A fitted model's guesses for real and hypothetical materials (not first-principles results).

When Fr3AuIn2S6O24 [P-1] is calculated with ML-r2SCAN, quasi-harmonic to first order, the αV/3 at 300 K (r2SCAN) is 17.3 ppm/°C.

We ran ML-r2SCAN+rVV10 on ordered In0.75Ga0.25Sb [P-43m] and found that its average linear thermal expansion coefficient at 300 K is 5.9 ppm/°C.

When TaInO4 [Cmcm] is calculated with ML-r2SCAN, quasi-harmonic to first order, the αV/3 at 300 K (r2SCAN) is 2.9 ppm/°C.

We ran ML-r2SCAN, quasi-harmonic to first order on MnW2C3 [P-3m1] and found that its αV/3 at 300 K (r2SCAN) is 5.9 ppm/°C.